Learned estimates of DFT results for known or invented materials (not calculations)

At the ML-r2SCAN meta-GGA level, CaCuF₄ (I4/mcm) (temp. 300 K) shows a lattice thermal conductivity in 100 nm grains of 3.7 W/(m K).